Predictions of a model fitted to DFT for materials that may not exist (not calculations):

Calculations on the (0001) facet of lead(II) arsenate (Pb3(AsO4)2) [R-3m, no. 166] with ML-r2SCAN+rVV10 yield an ionization energy of 5.48 eV.